# Surrogate-model predictions for materials that may not exist

crystal  symmetry  system  theory  remark  result
(10$\bar{1}$0) PdAuTl$_3$ surface  P3m1  -  ML-r2SCAN+rVV10  -  work function Φ 3.83 eV
amorphous Co$_{47}$Ni$_{28}$Al$_{25}$  -  -  ML-r2SCAN  a learned potential made the glass; the modulus is about 15% above a fully relaxed glass's  Young's modulus of elasticity 145 GPa
NiAl(110) on Mo-ended Mo3Si(110) (A15 structure)  -  -  ML-r2SCAN+rVV10  this method failed a lab check  work of interfacial separation per unit area 3.81 J/m^2
(210) AgBr surface  Fm$\bar{3}$m  from the bulk band edges  ML-r2SCAN  -  VBM depth below vacuum 5.94 eV
P2$_1$/c NdS$_2$ (100)/I$\bar{4}$ Cu$_2$ZnSnS$_4$ (001), coincidence cell 2  -  -  ML-r2SCAN+rVV10 with HSE06 band edges  4f levels left out  valence band offset ΔE$_v$ (positive if lower in Cu$_2$ZnSnS$_4$) -0.46 eV
V(110) on ZnGa2O4(001) (spinel structure)  -  -  ML-r2SCAN+rVV10 with HSE06 band edges  -  n-type SBH 0.28 eV
GaAs/Hg$_x$Zn$_{1-x}$S (x = 0.625) interface on a (001) GaP$_{0.875}$Sb$_{0.125}$ substrate  -  -  ML-HSE06+SOC  this method failed a lab check  conduction band offset ΔE$_c$ (positive if lower in GaAs) -1.05 eV
BaMg$_3$CoRh  P6$_3$mc  -  ML-r2SCAN  -  plasma frequency ω$_p$ 2.29 eV
CuTi/a-ZrO$_2$  -  -  ML-r2SCAN  a learned potential made the glass  work of separation with slabs frozen at the interface geometry 3.74 J/m^2
Zn2CHF  P-3m1  -  ML-r2SCAN+rVV10  -  shear modulus 21.5 GPa
(011) V$_3$Cr$_2$Ru$_3$ surface  Immm  -  ML-r2SCAN  -  surface energy σ 2.83 J/m^2
LaHfRu$_2$Zn  I$\bar{4}$m2  -  ML-r2SCAN  -  shear modulus 24.8 GPa
(2$\bar{1}$$\bar{1}$3) PbZnMnF$_6$ surface  R3  -  ML-r2SCAN  -  surface energy σ 0.44 J/m^2
NbSe$_2$/1L ZrS$_2$ junction  -  -  ML-r2SCAN+rVV10 with HSE06 band edges  this method failed a lab check  n-type SBH 0.69 eV
Ta2Nb3C4  C2/m  (51-1) surface  an ML model of the study of adsorption in HSE06 (starting from r2SCAN's structures)  -  HSE06 ΔE$_{ads}$(O) -1.45 eV
Cs$_3$Te$_2$S  C2/m  -  ML-r2SCAN  -  Tr(κ$_L$)/3 of the isotopically pure material at room temperature (BTE, r2SCAN functional) 0.38 W/m-K
amorphous Ge$_{19}$Si$_7$As$_{12}$S$_{62}$  -  -  ML-r2SCAN+D3  a learned potential made the glass  predicted band gap E$_g$ excluding band-tail states 2.35 eV
SrMoO$_4$  I4$_1$/a  C substituting for O  ML-r2SCAN with HSE06 band edges  further charges may be stable  (1+/0) defect level above the top of the valence band 3.35 eV
amorphous Al58P20Ca14N8 oxide  -  -  ML-r2SCAN+rVV10  a learned potential made the glass  volumetric mass density 2.94 g cm⁻³
Y$_2$Pb$_2$Zn$_{15}$  R$\bar{3}$m  -  ML-r2SCAN  -  shear modulus 44.7 GPa
F-43m TaRuSb(100) on I-42d AgGaTe2(110)  -  -  ML-r2SCAN+rVV10 with HSE06 band edges  -  valence band offset ΔE$_v$ (positive if lower in AgGaTe$_2$) -0.07 eV
CaNi$_3$(GeO$_3$)$_4$  R32  interstitial O, Δμ at the growth limit of lowest defect ΔH$_f$  ML-r2SCAN with HSE06 band edges  further charges may be stable  formation energy with the Fermi level at midgap 2.99 eV
amorphous Si$_{14}$As$_{10}$Te$_{56}$Se$_{20}$  -  -  an ML model of a learned potential  -  volumetric mass density 4.70 g cm⁻³
Na$_3$PS$_4$  Pnma  at T = 300 K  ML-r2SCAN+rVV10  -  lattice thermal conductivity κ$_{pure}$ of isotopically pure material 0.69 W/m-K